Machine-learning estimates (not calculations)

## monoclinic Sr3BaTe2S2 (P21, No. 4)
ML-hybrid DFT (HSE06) results
refractive index (RI): 2.21

## trigonal Mo2AlAgO8 (P-3m1, No. 164)
ML-hybrid DFT (HSE06) results
refractive index (RI): 1.83

## orthorhombic SnAg2SrS4 (I222, No. 23)
ML-hybrid DFT (HSE06) results
refractive index (RI): 2.40

## monoclinic GaAlTm3Y3O12 (C2, No. 5)
ML-hybrid DFT (HSE06) results
refractive index (RI): 1.90

## tetragonal hafnium titanate (HfTiO4) (I41/a, No. 88)
ML-hybrid DFT (HSE06) results
refractive index (RI): 2.22

## InVF5 (C2/c)
ML-r2SCAN+U and HSE06 results
refractive index (RI): 1.540

## rhombohedral PtMgSr3O6 (R-3c, No. 167)
ML-r2SCAN and HSE06 results
refractive index (RI): 1.97

## monoclinic Bi4Cu2FeAl7O19 (P2, No. 3)
ML-hybrid DFT (HSE06) results
refractive index (RI): 2.07